Estimates for ideal, clean interfaces

Q: What does ML-r2SCAN+rVV10 give for Immm K2PtS2(011) on Pnnm CaCl2(010)?
A: The work of separation W_sep is 0.36 J/m^2.